{"formula": "a-GeSbSe (atomic ratio Ge:Sb:Se = 5:12:83)", "xc": "ML-r²SCAN+D3", "remark": "a learned potential made the glass", "formation energy [eV/atom]": -0.01}
{"formula": "a-Si21.1Mg20.3O51N7.6", "xc": "ML-r²SCAN", "remark": "a learned potential made the glass", "formation energy [eV/atom]": -2.66}
{"formula": "amorphous Al71Si18Au11 oxide", "xc": "ML-r²SCAN", "remark": "a learned potential made the glass", "formation energy [eV/atom]": -2.89}
{"formula": "a-Ta18.5Si12.3Mg5.4O38.2N25.5", "xc": "ML-r²SCAN", "remark": "a learned potential made the glass", "formation energy [eV/atom]": -2.10}
{"formula": "amorphous Y54Sb46 oxynitride with 18% N", "xc": "ML-r²SCAN", "remark": "a learned potential made the glass", "formation energy [eV/atom]": -2.40}
{"formula": "a-AsSbS (atomic ratio As:Sb:S = 16:23:61)", "xc": "ML-r²SCAN+D3", "remark": "a learned potential made the glass", "formation energy [eV/atom]": -0.14}
{"formula": "a-SiAsSbTeS (atomic ratio Si:As:Sb:Te:S = 8:15:20:8:49)", "xc": "ML-r²SCAN+D3", "remark": "a learned potential made the glass", "formation energy [eV/atom]": -0.23}
{"formula": "amorphous Si72La28 oxynitride with 38% N", "xc": "ML-r²SCAN", "remark": "a learned potential made the glass", "formation energy [eV/atom]": -2.40}
{"formula": "a-AsTeSe (atomic ratio As:Te:Se = 17:64:19)", "xc": "ML-r²SCAN+D3", "remark": "a learned potential made the glass", "formation energy [eV/atom]": 0.09}
{"formula": "amorphous Si17Te83", "xc": "ML-r²SCAN+D3", "remark": "a learned potential made the glass", "formation energy [eV/atom]": 0.07}
{"formula": "a-AsSb3Te6", "xc": "ML-r²SCAN+D3", "remark": "a learned potential made the glass", "formation energy [eV/atom]": 0.02}
{"formula": "a-GeAsTeSe (atomic ratio Ge:As:Te:Se = 19:35:17:29)", "xc": "ML-r²SCAN+D3", "remark": "a learned potential made the glass", "formation energy [eV/atom]": 0.00}
{"formula": "a-GeTeSe (atomic ratio Ge:Te:Se = 25:12:63)", "xc": "ML-r²SCAN+D3", "remark": "a learned potential made the glass", "formation energy [eV/atom]": -0.12}
{"formula": "a-Si22.5Y6.9Sr4Sc2.9O63.7", "xc": "ML-r²SCAN", "remark": "a learned potential made the glass", "formation energy [eV/atom]": -3.20}
{"formula": "a-Si30Sc7.5O45N17.5", "xc": "ML-r²SCAN", "remark": "a learned potential made the glass", "formation energy [eV/atom]": -2.46}
{"formula": "a-Al18.4Ta13.4Mg3.5O64.7", "xc": "ML-r²SCAN", "remark": "a learned potential made the glass", "formation energy [eV/atom]": -3.04}